Estimates for ideal, clean interfaces

orthorhombic NiB(111) grown on cubic PtIn₂(111) by ML-r2SCAN+rVV10 => work of separation 1.7 J/m²
cubic SiGe(110) grown on orthorhombic ScAlN₂(110) [wurtzite (10-10)] by ML-r2SCAN+rVV10 => work of separation 1.7 J/m²
Pm-3m ScAl3(100) on Pbca PdS2(001) by ML-r2SCAN+rVV10 (remark: this method failed a lab check: work of separation) => work of separation 1.4 J/m²
cubic YNi₂(100) grown on tetragonal Nb₅Ge₃(211) by ML-r2SCAN+rVV10 => work of separation 3.6 J/m²
tetragonal CuMnAs(001) grown on tetragonal Hf₅Te₄(110) by ML-r2SCAN+rVV10 => work of separation 1.8 J/m²
rhombohedral Pt₃Te₄(0001) grown on cubic PdGa(100) by ML-r2SCAN+rVV10 => work of separation 1.1 J/m²
tetragonal BaZrN₂(001) grown on tetragonal InGaP₂(100) [zincblende (110)] by ML-r2SCAN+rVV10 => work of separation 0.7 J/m²
Mg(0001) on ScB2(10−11) (aluminium diboride structure) by ML-r2SCAN+rVV10 (remark: this method has passed no lab check, and failed one on pairs that react) => work of separation 1.8 J/m²
cubic PtIn₂(111) grown on cubic TaN(100) by ML-r2SCAN+rVV10 => work of separation 1.4 J/m²
Fm-3m HfN(100) on I4/mmm In(110) by ML-r2SCAN+rVV10 => work of separation 1.4 J/m²
C2/m CuAl(10-1) on P-3m1 SrMg2Bi2(0001) by ML-r2SCAN+rVV10 (remark: this method failed a lab check: work of separation) => work of separation 1.5 J/m²
Fm-3m CoSi2(110) on Cmcm YBO3(100) by ML-r2SCAN+rVV10 (remark: this method failed a lab check: work of separation) => work of separation 1.4 J/m²